These calculated values have been blurred a little, so none is exact.

Checked the approximate PBE0 (+4/+3) defect level above the top of the valence band for N on O's site next to Si on In's site in bixbyite In2O3 (Ia-3) and got about 1.55 eV.
The short answer is that the approximate PBE0 binding energy E_b ((Al_Ga–v_O)^{+2} formed from Al_Ga^{0} + v_O^{+2}, positive if bound) for a complex of a missing O atom and an Al-for-Ga substitution (v_O–Al_Ga) in β-gallium sesquioxide (remark: Al_Ga–v_O(+2) has rearranged away from the named sites) is about -0.30 eV.
At the approximate hybrid DFT (HSE06) level, the binding energy E_b ((Sn_In–H_i)^{0} formed from Sn_In^{+1} + H_i^{-1}, positive if bound) for a complex of the H interstitial and a Sn-for-In substitution (H_i–Sn_In) in zincblende indium monophosphide is 1.22 eV.
Within the approximate DFT (r2SCAN) approximation, the segregation energy relative to bulk germanium for Pb substituting for Ge or Si at the Ge/Si(001) heterointerface (at a coverage of 0.84 × 10¹⁴ atoms cm⁻²) takes the value 0.0 eV.
Next is a complex of a Si-for-Zn substitution and a Li-for-Zn substitution (Si_Zn–Li_Zn) in wurtzite zinc monoxide (P63mc) (remark: a level of Li_Zn(0) may be missing; Li_Zn probably holds its hole too weakly here), where approximate hybrid DFT (HSE06) puts the binding energy E_b (neutral defects, positive if bound) at about 3.4 eV.
This section concerns LiC (011) covered by Ba3As14 (001), whose work of separation in approximate r²SCAN+rVV10 is 0.4 J m-2.
Within the approximate DFT (r2SCAN) approximation, the ΔE relative to the closest pair (lowest found, q = +1, d = 3.74 Å) for C on Ga's site next to P on N's site in wurtzite GaN (P63mc) (remark: C_Ga–P_N(+1) can rearrange into a lower defect; C_Ga–P_N can rearrange into a lower defect) takes the value 1.78 eV.
The short answer is that the approximate DFT (r2SCAN) energy at the Al site in bulk In0.5Al0.5As relative to the main interface site for substitutional B on the Al, Ga or In site at the In0.5Al0.5As/In0.5Ga0.5As(001) heterointerface (at a coverage of 1.44 × 10¹⁴ atoms cm⁻²) is about 0.09 eV.
Density functional theory with approximate r²SCAN+rVV10 puts the work of separation for MgAl2O4 (110) covered by FeCo (110) (remark: this method failed a lab check: work of separation) at 1.43 J m-2.
According to approximate hybrid DFT (HSE06), the [0 0 1] migration barrier for vanadium migration by the interstitial mechanism in GeO2 (P42/mnm, rutile, charge +2, unpaired electrons: 3) equals about 1.3 eV.
Within approximate hybrid DFT (HSE06), the (0/-1) defect level below the bottom of the conduction band for a complex of a missing O atom and a B-for-Mg substitution (v_O–B_Mg) in cubic magnesium monoxide (Fm-3m) (remark: B_Mg–v_O can rearrange into a lower defect) comes to about 0.8 eV.
In this work, the valence-band offset (MgS0.4375Se0.5625 minus Hg0.3125Zn0.6875Se) for MgS0.4375Se0.5625/Hg0.3125Zn0.6875Se on InP(001) at the approximate HSE06 with spin–orbit coupling level is about -1.2 eV.
